Estimates for ideal, clean interfaces

Compound	Theory	Interface separation energy [J m-2]
BaSnO3(100) with a KInTe2(110) overlayer	surrogate r2SCAN+rVV10	0.9